# Learned estimates of DFT results for possibly hypothetical materials (not first-principles results)

Crystal, Space group, Case, Functional, Remark, VBM depth below vacuum [eV]
LaAg(SO4)2 (1-11), P-1, from the bulk band edges, ML-hybrid DFT (HSE06), -, 8.06
NaTaF6, P42/mcm, "(101) surface, from the bulk band edges", ML-DFT (r2SCAN), -, 10.24
MgCdO3 (10-14), R-3, from the bulk band edges, ML-hybrid DFT (HSE06), -, 7.14
LiCsIn2Se4 (102), I-42m, from the bulk band edges, ML-DFT (r2SCAN), -, 5.54
CsCuTiSeS2 (130), C2221, from the bulk band edges, ML-r2SCAN+rVV10, -, 4.58
Na2CuSbS3 (121), P21/c, from the bulk band edges, ML-DFT (r2SCAN), -, 4.59
monteponite (cadmium oxide), -, "(110) surface, from the bulk band edges", ML-hybrid DFT (HSE06), -, 5.86
Ho6ReO12 (14-50), R-3, from the bulk band edges, ML-DFT (r2SCAN), 4f levels left out, 4.01
AgNiF3, Pnma, "(100) surface, from the bulk band edges", ML-hybrid DFT (HSE06), -, 7.71
AgCd2GaSe2Te2 (51-2), Cm, from the bulk band edges, ML-r2SCAN+rVV10, -, 5.16
RbZn2VMoO8 (110), C2/c, from the bulk band edges, ML-DFT (r2SCAN), -, 6.88
AgTaS(SeS3)2, Cmcm, "(100) surface, from the bulk band edges", ML-r2SCAN+rVV10, -, 5.10